| formula | space group | system | theory | remark | result |
|---|---|---|---|---|---|
| CaRh2O4 | I41md | - | ML-r²SCAN+U | - | bulk modulus 161 GPa |
| N16H18AgO10 | P-1 | - | ML-r²SCAN+rVV10 | - | bulk modulus 23.2 GPa |
| Hg7Cd24RuTe32 | P-43m | - | ML-r²SCAN+rVV10 | - | estimated band gap 0.24 eV |
| non-crystalline FeNbBP (atomic ratio Fe:Nb:B:P = 58:7:18:17) | - | - | ML-r2SCAN | a learned potential made the glass | density 6.90 g/cm³ |
| P63/mmc LaSeF(10-10) on I4/mmm Bi2O2Se(103) | - | - | ML-r²SCAN+rVV10 | this method failed a lab check | work of separation 0.64 J/m² |
| Sn(100) in contact with rock salt-structured NaCl(110) | - | - | ML-r²SCAN+rVV10 | this method failed a lab check | work of separation 0.30 J/m² |
| TaPd6Sb | P1 | (100) surface | ML-r2SCAN | - | surface energy 1.35 J/m2 |
| Pd(111) in contact with SiC(11−20) (4H type) | - | - | ML-r²SCAN+rVV10 with HSE06 band edges | - | electron barrier 1.77 eV |